At the ML-r2SCAN level, Ru$_9$Si (01$\bar{1}$5) in #166 shows a work function φ of 4.90 eV.